ML estimates

| formula | symmetry | case | theory | enthalpy of solution from the pure element [eV] |
|---|---|---|---|---|
| Sb | R-3m, No. 166 | dilute Ni impurity | ML-r²SCAN+rVV10 | 0.98 |
| face-centered cubic Rh | - | dilute Al impurity | ML-r²SCAN | -2.01 |
| Hf | P63/mmc | dilute Sb solute | ML-r²SCAN | -0.86 |
| Ag | Fm-3m | dilute Cu solute | ML-r²SCAN | 0.42 |
| Fe | P63/mmc, No. 194 | dilute Mg impurity | ML-r²SCAN | 0.91 |
| Ir | Fm-3m, No. 225 | dilute Hf impurity | ML-r²SCAN | -2.50 |
| Sn | I41/amd, No. 141 | dilute Ag impurity | ML-r²SCAN | 0.42 |
| Mn | Fm-3m, No. 225 | dilute P impurity | ML-r²SCAN | -0.69 |